| formula | symmetry | case | theory | remark | result |
|---|---|---|---|---|---|
| monoclinic YMg₂TaO₆ | #7 | - | ML-HSE06 | - | estimated bandgap 5.98 eV |
| YGa3O6 | P2/c | (010) surface | ML-r²SCAN | - | ionization energy 6.91 eV |
| GaHf gate on amorphous HfSiO₄ | - | - | ML-r²SCAN | a learned potential made the glass | work of separation with slabs frozen at the interface geometry 1.47 J/m² |
| Hf2Rh5GeB2 | Amm2 | - | ML-r²SCAN | - | estimated bandgap 0.00 eV |
| orthorhombic perovskite-structured LaScO₃(010)/Zr(0001) interface | - | - | ML-r2SCAN+rVV10 | this method failed a lab check | ideal work of separation 2.35 J/m² |
| junction between Ga₀.₇₅In₀.₂₅N and In₀.₁₂₅Al₀.₅₆₂₅Ga₀.₃₁₂₅N on a (0001) GaN substrate | - | - | ML-HSE06 with spin–orbit coupling | this method failed a lab check | ΔEc (In₀.₁₂₅Al₀.₅₆₂₅Ga₀.₃₁₂₅N relative to In₀.₂₅Ga₀.₇₅N) 0.94 eV |
| (100) tetragonal ScNbSn surface | #129 | - | ML-r²SCAN | - | workfunction 3.80 eV |
| cubic AcO(NO₃) | #198 | - | ML-r²SCAN | - | electron band mass 14.8 m₀ |
| triclinic Zn₂Si₅O₁₂ | #1 | - | ML-GW (G0W0 from r2SCAN) | - | estimated bandgap 7.63 eV |
| monoclinic TmBi₃Se₆ | #11 | Bi_Se center | ML-r2SCAN+rVV10 with HSE06 band edges | further charges may be stable; 4f levels left out | (-/0) charge transition level above the VBM 0.25 eV |
| monoclinic Zn₂V₂O₇(110) on a trigonal La₂O₃(0001) substrate | - | - | ML-r2SCAN+rVV10 | this method failed a lab check | ideal work of separation 1.36 J/m² |
| La0.5Y0.5Al0.25In0.75O3/PbHfO3 on PbZr0.25Ti0.75O3(001) | - | - | an ML model of a dielectric-dependent hybrid with spin–orbit coupling | this method failed a lab check | ΔEc (PbHfO₃ relative to La₀.₅Y₀.₅Al₀.₂₅In₀.₇₅O₃) -1.39 eV |
| orthorhombic Na₃Ti₆ZnGeN₁₁ | #63 | - | ML-r²SCAN | - | bulk modulus 175 GPa |
| C13H18N6O | P-1 | - | ML-r2SCAN+rVV10 | - | E_f -0.09 eV per atom |
| graphite–single-layer PtTe₂ interface | - | - | ML-r2SCAN+rVV10 | - | unrelaxed interfacial cleavage energy 0.28 J/m² |
| aluminum containing dissolved chlorine at 550 kelvin | - | - | ML-r²SCAN | - | free energy of solute segregation to grain boundaries -1.41 eV |
| triclinic Pb₁₀H₁₆Cl₂O₇ | #1 | - | ML-r2SCAN+rVV10 | - | electron band mass 1.00 m₀ |
| a-Hf₀.₈₂Ge₀.₁₈O₂ | - | - | ML-r2SCAN with HSE06's shift | a learned potential made the glass; this method failed a lab check | estimated optical gap E_opt from Tauc extrapolation 5.32 eV |
| (010) orthorhombic SrSbO₂Cl surface | #63 | from the bulk band edges | ML-HSE06 | - | ionization energy 6.52 eV |
| trigonal Li₂CrO₃ | #162 | absolute temperature 300 K | ML-r2SCAN+U | - | isotopically pure lattice thermal conductivity 8.2 W m-1 K-1 |
| ScTa2BiSb4H12O12 | P4/nmm | - | ML-HSE06 | - | optical dielectric constant 4.71 |
| orthorhombic ZnAs(010) grown on cubic CdSe(110), lattice match 2 | - | - | ML-r2SCAN+rVV10 with HSE06 band edges | - | ΔEv (ZnAs relative to CdSe) 1.15 eV |
| V4Sc3Ni | Pmmm | - | ML-r²SCAN | - | plasma frequency ωp 2.28 eV |
| rhombohedral Li₂Tl₄Fe₃Br₁₂ | #160 | - | ML-HSE06 | - | estimated bandgap 2.93 eV |
| tetragonal Ba₂La₂Cu₂Ti₂O₁₁ | #123 | - | ML-r²SCAN | - | modulus of rigidity (G) 81 GPa |
| orthorhombic Ag₂SnSO₂ | #36 | Va_Ag center | ML-DD-RSH-CAM | further charges may be stable | (-/0) charge transition level above the VBM 0.48 eV |
| trigonal FeNbSe₃ | #163 | - | ML-r2SCAN+rVV10 | without LO-TO splitting | top zone-centre optical mode 281 cm-1 |
| junction between Ga₀.₅₆₂₅In₀.₄₃₇₅Sb and InSb₀.₀₆₂₅As₀.₉₃₇₅ on a (001) GaSb substrate | - | - | ML-HSE06 with spin–orbit coupling | this method failed a lab check | ΔEc (InAs₀.₉₃₇₅Sb₀.₀₆₂₅ relative to In₀.₄₃₇₅Ga₀.₅₆₂₅Sb) -0.79 eV |
| IrTe₂/diamond(111) Schottky junction | - | - | ML-r²SCAN | - | interface energy 3.66 J/m² |
| tetragonal Zr₂TaSe | #129 | - | ML-r2SCAN, quasi-harmonic to first order | - | mean linear thermal expansion coefficient at 300 K from r2SCAN 9.6 ppm/°C |
| Hf-ended orthorhombic perovskite-structured SrHfO₃(101)/Ir(001) interface | - | - | ML-r2SCAN+rVV10 with HSE06 band edges | - | n-type SBH 3.14 eV |
| (0001) trigonal HgRuO₃ surface | #162 | - | ML-r2SCAN+rVV10 | - | ionization energy 5.32 eV |